# Learned estimates of DFT results for real and hypothetical materials (not calculations)

ML-r²SCAN gives Zr8Cr2Zn (C2/m) a resistivity–mean free path product along the best axis of 21.6 ×10⁻¹⁶ Ω m².

ML-r²SCAN predicts that Ba2In4AuSb3 (P-4m2) has an E_coh per atom of 3.11 eV per atom.

ML-r2SCAN+rVV10 shifted to the HSE06 gap gives C10H12O14Y2 (P-1) a predicted E_onset − E_g of 0.084 eV.

ML-r2SCAN+rVV10 gives IrF4 (iridium tetrafluoride) (P21/c) an energy separation to the next valence band of the same spin of 0.001 eV.

ML-r²SCAN gives HoHfNiAu2 (Cmcm) a volume-normalised absorption cross-section of a small spherical particle in water over 700–1350 nm of 5.74 μm²/μm³.

ML-r²SCAN predicts that Mn8NAs2 (C2/m) has a CIELAB lightness of 74.9.

ML-r²SCAN predicts that La3O4 (R-3m) has a vibrational free energy at 50 K of 42.6 meV/atom.

ML-HSE predicts that RaMn(AsO4)2 (C2/m) has a predicted lowest direct bandgap of 3.64 eV.

ML-r2SCAN with HSE06 band edges gives selenium-site oxygen in AgAlSe2 (silver aluminium selenide) (I-42d) (growth conditions most conducive to defect formation) (remark: further charges may be stable) a formation energy (charge +1, Fermi level at VBM) of 1.94 eV.

ML-r2SCAN+rVV10 predicts that Rb3TlAt4 (R-3m) has an energy separation between the two lowest conduction bands of 0.66 eV.

ML-r²SCAN gives MgBe2S3 (Cc) a dimensionless Fröhlich hole–phonon coupling constant of 1.30.

ML-r²SCAN gives La6NiAg5 (Cmmm) an interband ε_2 at 1.5 eV of 14.1.

ML-r2SCAN+rVV10 shifted to the HSE06 gap gives NaPaAs2 (R-3m) a predicted E_onset − E_g of 0.165 eV.

ML-r²SCAN gives Y3Ir2GaSn3 (P-62m) a minimum plasma frequency of 2.78 eV.

ML-r²SCAN predicts that Mg2Sn9Sc (P4/mmm) (remark: probably metallic, and in good metals electrons carry most of the heat) has a κ_ph,min of 0.361 W m⁻¹ K⁻¹.

ML-r²SCAN predicts that Pd3V (Fm-3m) has a Θ_D from the first moment of the phonon DOS of 277 K.